1. Sn2Ag3Mg4 [P-1]: ML-r²SCAN longitudinal wave velocity 3.8 km s⁻¹
2. NbTa2Ti6C2N7 [R3m]: ML-r²SCAN elastic modulus 490 GPa
3. NaKReCl6 [P-31c]: ML-r²SCAN m* of holes parallel to the (001) plane 10 m₀
4. Y2Au3In6 [P-62m]: ML-r²SCAN spectral reflectance R(λ) at 650 nm 58 %